A machine-learned model estimated all of the following values to approximate the stated functional; they are not calculations or measurements. Some random noise has been added.

Here the dopant segregation energy (best interface site relative to the semiconductor interior, negative if the interface is preferred) for one lithium atom in an interstitial position in the interfacial region of NbB/Si(111) (remark: an idealized interface) is given by surrogate r2SCAN meta-GGA as -0.83 eV.
Surrogate r2SCAN+rVV10 relaxed adhesion energy (work per area to split the interface, minimized over which surface keeps the impurity) for the Be(0001)/fluorite-type NiSi2(110) interface after the addition of hydrogen at a coverage of 0.50 ML (remark: this method has passed no lab check, and failed one on pairs that react): 0.6 J/m2.
With surrogate r2SCAN+rVV10, the relaxed separation energy per unit area for TiAl(101)/HfO2(-111) (baddeleyite type) with fluorine at 9.2 atoms per nm² between film and substrate (remark: this method failed a lab check: a work of adhesion's change between two substrates) is 0.68 J/m2.
Next is the Sb(La)-Vac(La) associate in rhombohedral lanthanum aluminium oxide (R-3c), where surrogate HSE06 hybrid DFT puts the Eb (energy released on pairing) for neutral defects at 3.8 eV.
Turning to an extra molybdenum atom between lattice sites where WNi4 meets Si(111) (remark: an idealized interface), the surrogate r2SCAN meta-GGA minimum segregation energy (interface minus semiconductor interior, at the most favourable site) amounts to -2.19 eV.
In this work, the stepwise interstitial binding energy for a cluster of two S substituted next to a vacancy in diamond cubic Si (Fd-3m) after capturing iron at an interstitial site (remark: all defects neutral) at the surrogate HSE06 hybrid DFT level is 2.2 eV.
In this work, the dopant segregation energy for an extra palladium atom between lattice sites at the buried interface of BaSi6 (relaxed from COD 8103027)-covered Si(001) (remark: an idealized interface) at the surrogate r2SCAN meta-GGA level is -1.9 eV.
For the dopant segregation energy of one gold atom in an interstitial position in the interfacial region of Cu (fcc)/Ge(110) (remark: an idealized interface), surrogate r2SCAN meta-GGA yields -2.66 eV.
Checked the surrogate r2SCAN meta-GGA interfacial segregation energy (energy at the preferred interface site, taking the semiconductor interior as zero) for FeGe on Ge(110) with bismuth at a site normally held by Ge at the interface (remark: an idealized interface) and got -1.4 eV.
Going by surrogate r2SCAN meta-GGA, the interfacial segregation energy for manganese at an interstitial site at the plane of contact between ZrOs and Si(001) (remark: an idealized interface) should be -2.0 eV.
The value we adopt for the surrogate HSE06 hybrid DFT binding energy E_b for neutral pair from neutral constituents (isolated defects minus complex) of tungsten in an interstitial position adjacent to aluminum in an interstitial position in zinc-blende SiGe (atomically ordered alloy) is 1.2 eV.
Modelling the Au_i defect at the interface of VSi2 on Si(110) (remark: an idealized interface) with surrogate r2SCAN meta-GGA, one finds that the dopant segregation energy (best interface site relative to the semiconductor interior, negative if the interface is preferred) is -2.6 eV.
The surrogate HSE06 hybrid DFT prediction for the incremental binding energy (separate cluster and interstitial minus the combined complex, all neutral) of interstitial boron held at the dopant-decorated vacancy Sb4V in Ge (germanium) is 3.1 eV.
If surrogate HSE06 hybrid DFT is used for interstitial H next to interstitial Mn in monoclinic HfO2 (P21/c), the resulting pair binding energy (energy released on pairing) for neutral defects is 1.39 eV.
Here the binding energy Eb (> 0 is attractive) for neutral pair from neutral constituents for a Ti interstitial defect complexed with H on the F site in cubic CaF2 is given by surrogate HSE06 hybrid DFT as 2.7 eV.
For the Y(0001)-on-anti-CdI2-type Ta2C(01-11) interface carrying zirconium at 0.83 monolayer coverage (remark: this method has passed no lab check, and failed one on pairs that react), we find the surrogate r2SCAN+rVV10 relaxed work of separation (cost per unit area of detaching the film, with the impurity on the more favourable face) to be 2.4 J/m2.
This section concerns Co(0001) on N-ended δ-MoN-type MoN(11-20) with 1.2e15 atoms/cm² of boron where the two meet (remark: not checked against measurements), whose relaxed work of separation (cost per unit area of detaching the film, with the impurity on the more favourable face) in surrogate r2SCAN meta-GGA is 2.8 J/m2.
With the surrogate r2SCAN meta-GGA functional, the bulk-to-interface transfer energy (dopant energy at the best interface site minus that in the semiconductor) for the CaSi/SiGe(001) interface with the Ag_i defect (remark: an idealized interface) works out to -1.74 eV.
